A machine-learned model estimated all of the following values to approximate the stated functional; they are not calculations or measurements. Some random noise has been added.

System: a boron–chromium defect pair (B_Ti–Cr_i) in rutile titanium(IV) oxide; functional: estimated DFT-HSE06; binding energy (positive if they attract) (between neutral defects): about 3.98 eV.
For the segregation energy per atom (most stable interface position minus a position inside the semiconductor) of one Nb atom in an interstitial position at the TiSi2/Ge(110) interface (remark: an idealized interface), estimated DFT-r2SCAN yields -3.1 eV.
Using estimated DFT-HSE06, we find that the binding energy (positive if they attract) (between neutral defects) for a nearest-neighbor Cu_Zn–Zr_i pair in wurtzite zinc(II) oxide is 3.5 eV.
For the P-on-Si substitution at the CaSi/Si(110) interface (remark: an idealized interface), the estimated DFT-r2SCAN segregation energy per dopant atom is about -1.1 eV.
The estimated DFT-HSE06 value of the binding energy (positive if they attract) (between neutral defects) for Sc-site Fe neighboring O-site N in cubic Sc₂O₃ (Ia3̄) is 1.4 eV.
Q: What is the estimated DFT-r2SCAN segregation energy (best interface site versus semiconductor bulk, negative values favour pile-up) for interstitial Al at the interface of HfO2 on Si3Ge(001) (remark: an idealized interface; a learned potential made the glass)? A: -4.06 eV.
With estimated DFT-HSE06, the E_b for neutral defects (energy released on pairing) for the Ptᵢ–Cl_O pair in zircon-type ZrSiO₄ is about 1.0 eV.
System: the Mn_Ge–Br_Ge center in diamond-cubic germanium; functional: estimated DFT-HSE06; E_b (neutral defects, isolated defects minus complex): about 2.13 eV.
The short answer is that the estimated DFT-HSE06 defect binding energy (pair and separate parts all uncharged, positive means bound) for the first-neighbour pair formed by one Au atom in place of a host Mo atom and one Au atom in place of a host Mo atom in MoSe2 monolayer is 1.3 eV.
Estimated DFT-HSE06 predicts the incremental interstitial binding energy for the dopant-decorated vacancy PV in diamond-cubic Ge (Fd-3m) with interstitial Pd attached (remark: all defects neutral) to be 3.0 eV.
If you need the interfacial segregation energy for Be occupying one Si site at the junction of Nb3Sn (relaxed from COD 1523423) and Si(100) (remark: an idealized interface), estimated DFT-r2SCAN gives -2.09 eV.
In the case of a vacancy of Hf next to N on O's site in monoclinic HfO2 (P21/c), the Eb (neutral pair from neutral constituents, energy released on pairing) from estimated DFT-HSE06 is 2.2 eV.
For the ($\mathrm{F_{Si}}$–$\mathrm{Y_{Si}}$) defect complex in zinc blende SiGe (ordered alloy), the pairing energy (neutral pair from neutral constituents, energy cost of separating the pair) expected from estimated DFT-HSE06 is 2.65 eV.
